Within ML-r²SCAN+rVV10, a-Si0.92Sr0.08O1.257N0.442 (remark: a learned potential made the glass) is found to have an elastic modulus of 100 GPa.
Within ML-DFT (r2SCAN), Pd4Au2Al [P1] is found to have a plasma frequency of 4.4 eV.